Predictions of a model fitted to DFT for real and hypothetical materials (not calculations).

Crystal & Space group & Theory & Result \\
\hline
Sr$_{2}$Sn$_{3}$As$_{4}$Se$_{17}$ & Pna2$_{1}$ & ML-r2SCAN+rVV10 & hole effective mass 3.3 mₑ \\
K3LiMo2O8 & P-3m1 & ML-r2SCAN+rVV10, averaged at 300 K & average hole effective mass 5.6 mₑ \\
K$_{3}$Rb$_{6}$Zr$_{4}$Tl$_{2}$O$_{3}$F$_{21}$ & P$\bar{1}$ & ML-r2SCAN & hole effective mass 8.3 mₑ \\
K$_{2}$LaSbSe$_{4}$ & P2/m & ML-r2SCAN+rVV10 & hole effective mass 0.94 mₑ \\